Surrogate-model predictions for possibly hypothetical materials (not first-principles results)

an ML model of a dielectric-dependent hybrid + SOC gives KTaO3/LaAl0.75Y0.25O3 on Ba0.5Pb0.5Ti0.25Ge0.75O3(001) (remark: this method failed a lab check) a hole barrier from the first layer into the second of -0.2 eV. an ML model of a dielectric-dependent hybrid + SOC predicts that β-AlIn0.5Ga0.5O3/β-(Al0.375Ga0.625)2O3 on β-Ga2O3(010) (remark: this method failed a lab check) has a hole barrier from the first layer into the second of -0.1 eV. an ML model of a dielectric-dependent hybrid + SOC predicts that Ba0.5Ca0.5Zr0.75Ge0.25O3/CaTiO3 on NdGaO3(001) (remark: this method failed a lab check) has a hole barrier from the first layer into the second of -0.4 eV. an ML model of a dielectric-dependent hybrid + SOC predicts that AgSbO3/LaGaO3 on Sr0.5Pb0.5TiO3(001) (remark: this method failed a lab check) has a hole barrier from the first layer into the second of 0.7 eV. an ML model of a dielectric-dependent hybrid + SOC predicts that NaNbO3/Ba0.5Pb0.5TiO3 on K0.5Ag0.5NbO3(001) (remark: this method failed a lab check) has a hole barrier from the first layer into the second of -0.8 eV. an ML model of a dielectric-dependent hybrid + SOC predicts that β-Ga2O3/β-AlGaO3 on β-Al1.25Ga0.75O3(001) (remark: this method failed a lab check) has a hole barrier from the first layer into the second of 0.1 eV. an ML model of a dielectric-dependent hybrid + SOC predicts that BaHf0.75Ti0.25O3/Ba0.5Sr0.5GeO3 on NdGaO3(001) (remark: this method failed a lab check) has a hole barrier from the first layer into the second of -0.4 eV. an ML model of a dielectric-dependent hybrid + SOC gives BaSnO3/PbHfO3 on NaTaO3(001) (remark: this method failed a lab check) a hole barrier from the first layer into the second of -1.5 eV. an ML model of a dielectric-dependent hybrid + SOC gives KTaO3/LaScO3 on Ba0.5Sr0.5HfO3(001) (remark: this method failed a lab check) a hole barrier from the first layer into the second of 0.2 eV. an ML model of a dielectric-dependent hybrid + SOC gives β-LuInO3/β-Al1.5In0.25Ga0.25O3 on β-Ga2O3(001) (remark: this method failed a lab check) a hole barrier from the first layer into the second of 0.9 eV. an ML model of a dielectric-dependent hybrid + SOC predicts that SrTiO3/AgNbO3 on SrSnO3(001) (remark: this method failed a lab check) has a hole barrier from the first layer into the second of -0.4 eV. an ML model of a dielectric-dependent hybrid + SOC gives β-Al1.25In0.5Ga0.25O3/β-In0.25Ga1.75O3 on β-Al0.25Ga1.75O3(−201) (remark: this method failed a lab check) a hole barrier from the first layer into the second of 0.0 eV. an ML model of a dielectric-dependent hybrid + SOC predicts that LaGaO3/NaSbO3 on KTaO3(001) (remark: this method failed a lab check) has a hole barrier from the first layer into the second of 0.5 eV. an ML model of a dielectric-dependent hybrid + SOC predicts that β-Al0.25In0.5Ga1.25O3/β-Al1.5In0.25Ga0.25O3 on β-Al0.25In0.25Ga1.5O3(001) (remark: this method failed a lab check) has a hole barrier from the first layer into the second of 0.4 eV. an ML model of a dielectric-dependent hybrid + SOC gives β-(In0.25Ga0.75)2O3/β-Al0.5In0.25Ga1.25O3 on β-Al0.25Ga1.75O3(001) (remark: this method failed a lab check) a hole barrier from the first layer into the second of 0.1 eV. an ML model of a dielectric-dependent hybrid + SOC gives LaScO3/SrHfO3 on Ba0.5Sr0.5ZrO3(001) (remark: this method failed a lab check) a hole barrier from the first layer into the second of 0.5 eV. an ML model of a dielectric-dependent hybrid + SOC predicts that KNb0.75Sb0.25O3/SrSnO3 on KNbO3(001) (remark: this method failed a lab check) has a hole barrier from the first layer into the second of 0.4 eV. an ML model of a dielectric-dependent hybrid + SOC predicts that AgNbO3/Ba0.5Sr0.5Hf0.25Ti0.75O3 on PrScO3(001) (remark: this method failed a lab check) has a hole barrier from the first layer into the second of 0.7 eV. an ML model of a dielectric-dependent hybrid + SOC gives β-AlIn0.5Ga0.5O3/β-Al0.75In0.5Ga0.75O3 on β-AlGaO3(010) (remark: this method failed a lab check) a hole barrier from the first layer into the second of -0.1 eV. an ML model of a dielectric-dependent hybrid + SOC gives SrZr0.75Sn0.25O3/Ba0.5Ca0.5HfO3 on LaScO3(001) (remark: this method failed a lab check) a hole barrier from the first layer into the second of -0.1 eV. an ML model of a dielectric-dependent hybrid + SOC predicts that β-(In0.25Ga0.75)2O3/β-Al1.25In0.25Ga0.5O3 on β-Ga2O3(001) (remark: this method failed a lab check) has a hole barrier from the first layer into the second of 0.4 eV. an ML model of a dielectric-dependent hybrid + SOC predicts that La0.5Y0.5Al0.5Sc0.5O3/BaTiO3 on Ba0.5Pb0.5ZrO3(001) (remark: this method failed a lab check) has a hole barrier from the first layer into the second of -0.4 eV. an ML model of a dielectric-dependent hybrid + SOC gives PbHfO3/KTaO3 on LaScO3(001) (remark: this method failed a lab check) a hole barrier from the first layer into the second of 0.8 eV. an ML model of a dielectric-dependent hybrid + SOC predicts that La0.5Bi0.5Al0.5Sc0.5O3/PbSn0.25Ti0.75O3 on SrSnO3(001) (remark: this method failed a lab check) has a hole barrier from the first layer into the second of -0.4 eV. an ML model of a dielectric-dependent hybrid + SOC predicts that NaSbO3/Ba0.5Sr0.5TiO3 on SrSnO3(001) (remark: this method failed a lab check) has a hole barrier from the first layer into the second of -0.8 eV. an ML model of a dielectric-dependent hybrid + SOC gives CaHfO3/KTa0.5Nb0.5O3 on CaTi0.75Ge0.25O3(001) (remark: this method failed a lab check) a hole barrier from the first layer into the second of -0.1 eV. an ML model of a dielectric-dependent hybrid + SOC predicts that β-(Al0.75Ga0.25)2O3/β-(Al0.375Ga0.625)2O3 on β-Al0.75In0.25GaO3(001) (remark: this method failed a lab check) has a hole barrier from the first layer into the second of -0.2 eV. an ML model of a dielectric-dependent hybrid + SOC gives YGa0.75Sc0.25O3/LaAl0.75Ga0.25O3 on YGa0.75Sc0.25O3(001) (remark: this method failed a lab check) a hole barrier from the first layer into the second of -0.2 eV. an ML model of a dielectric-dependent hybrid + SOC predicts that LaAl0.25Ga0.75O3/BiSc0.25In0.75O3 on SrHfO3(001) (remark: this method failed a lab check) has a hole barrier from the first layer into the second of -0.7 eV. an ML model of a dielectric-dependent hybrid + SOC gives SrSnO3/Ba0.5Ca0.5Hf0.75Ge0.25O3 on SrHfO3(001) (remark: this method failed a lab check) a hole barrier from the first layer into the second of -0.2 eV. an ML model of a dielectric-dependent hybrid + SOC predicts that LaLuO3/La0.5Y0.5Sc0.75In0.25O3 on SrHf0.75Ti0.25O3(001) (remark: this method failed a lab check) has a hole barrier from the first layer into the second of 0.4 eV. an ML model of a dielectric-dependent hybrid + SOC predicts that KTaO3/LaSc0.75Lu0.25O3 on La0.5Bi0.5Al0.25In0.75O3(001) (remark: this method failed a lab check) has a hole barrier from the first layer into the second of -0.2 eV.